Compound, Space group, Method, Intrinsic resistivity at 300 K [μΩ·cm]
Sc10Zn3Ag2Pt, Fmmm, ML-r2SCAN, 107